This document contains no calculations or measurements, only machine-learned estimates of what each named method would give. Some random noise has been added.

The ML-predicted r2SCAN value of the segregation energy (final minus initial energy as the dopant leaves the semiconductor interior for the best interface site) for the Sc/Si(001) heterointerface hosting Sn occupying one Si site (remark: an idealized interface) is -0.26 eV.
If ML-predicted r2SCAN is used for Cr(110) on LaScO3(100) (orthorhombic perovskite structure) with C impurities at 8.7e14 cm⁻² where the two meet (remark: not checked against measurements), the resulting relaxed separation energy per unit area is about 0.9 J/m2.
Q: What is the ML-predicted HSE06 binding energy (cost of moving the two defects far apart, all species neutral) for a defect pair in Ga2O3 (C2/m) with the Sc-on-Ga substitution next to the C interstitial? A: -0.2 eV.
At the ML-predicted HSE06 level, the overall binding energy for a vacancy with one N and one Se on neighbouring lattice sites in Ge (remark: all defects neutral) is 3.78 eV.
For a system consisting of an interface between amorphous SiO2 and Ge(001) containing substitutional Be on the Ge site (remark: an idealized interface; a learned potential made the glass), the ML-predicted r2SCAN segregation energy (final minus initial energy as the dopant leaves the semiconductor interior for the best interface site) is -2.80 eV.
The segregation energy (minimum dopant energy over interface sites minus its energy within the semiconductor) for a single O interstitial at the buried interface of Zn-covered Si(111) (remark: an idealized interface), according to ML-predicted r2SCAN, is -0.17 eV.
